Estimates, from a fitted model

# ML-estimated band gap [eV]; ML-estimated bulk modulus [gigapascals]; ML-estimated shear modulus [GPa]
Eu0.75Ba2.25Ag2Ge2Se8 = 2.04 36.0 17.0
SePCl3F6 = 4.31 9.4 5.2
Cs2CdSe2(H2O)2 = 3.04 16.2 8.0
Cs2AgBi0.32Sb0.68Br6 = 2.14 22.8 8.9
Sc0.8La0.2O3B0.35 = 5.07 136 52
InHg4As3.1I2.9 = 1.59 26.1 11.9
Bi0.63Sb1.37Se3 = 0.92 34.8 16.0
Si0.25Ge0.75Te2 = 0.50 22.9 12.0